Surrogate-model predictions

At the ML-predicted HSE06 hybrid DFT level, I on O's site next to Re on Hf's site in monoclinic HfO2 (P21/c) (remark: shallow levels aren't counted) shows a (0/1-) acceptor level above the valence band of 4.55 eV.